ML estimates for known or invented materials (not first-principles results):

P2O3 (space group P42/n) by ML-HSE06 => predicted band gap 4.6 eV
monoclinic C₅H₄NO₃PSn (space group P2₁/c) by an ML model of an optimally tuned hybrid with spin-orbit coupling => predicted band gap 4.7 eV
triclinic LiCa₃HfSiN₅ (space group P-1) by ML-DD-r2SCANH => predicted band gap 3.3 eV
rhombohedral Cs₈SrPbO₆ (space group R3) by ML-HSE06 => predicted band gap 2.7 eV